Learned estimates of DFT results for real and hypothetical materials (not first-principles results).

| Compound | Symmetry | Theory | Effective mass of holes [m_e] |
|---|---|---|---|
| Se7H5FO2 | P21/c | ML-r²SCAN+rVV10 | 2.9 |
| Os2CaSr3O9 | P-3m1 | ML-r2SCAN | 2.2 |
| TlK2AsBr6 | R-3 | ML-r²SCAN+rVV10 | 0.28 |
| BaCdRb2F6 | R-3m | ML-r²SCAN+U | 4 |
| Ra4TePb2SeO12 | R-3m | ML-r2SCAN | 1.1 |
| C36H38Br4O2 | C2 | ML-r²SCAN+rVV10 | 9 |
| elpasolite EuKCs2Cl6 | - | ML-r²SCAN+rVV10 | 5 |
| VMnMg3O5 | Cm | ML-r²SCAN+U | 9 |
| VAgAcO6 | P312 | ML-r2SCAN | 5 |
| CsBa2Ti2F11 | I-4m2 | ML-r²SCAN+U | 36 |
| Sc2Ga2Sb2O9 | Pbam | ML-r2SCAN | 2.9 |
| Er2S3 | Pnma | ML-r2SCAN | 0.8 |
| WYN3 | P-4m2 | ML-r2SCAN | 1.1 |
| lithium orthothiosilicate | P-421c | ML-r2SCAN | 1.5 |
| YLu7O12 | I212121 | ML-r2SCAN | 4 |
| Ge3VBr8 | R-3m | ML-r²SCAN+U+rVV10 | 4 |
| VTiCaO5 | C2/c | ML-r²SCAN+U | 3 |
| Na2OsF2Cl4 | R-3 | ML-r²SCAN+rVV10 | 7 |
| C14H12O5 | P-1 | ML-r²SCAN+rVV10 | 8 |
| ZnNaRb3SBr10 | P21/m | ML-r²SCAN+rVV10 | 3 |
| NiRb2O2 | P21/c | ML-r2SCAN | 23 |
| Bi4SnTi2O11 | I-42m | ML-r²SCAN+U | 1.8 |
| Ca3LaBO6 | Pnnm | ML-r2SCAN | 2.8 |
| UO2Br2 | C2/c | ML-r²SCAN+rVV10 | 2.2 |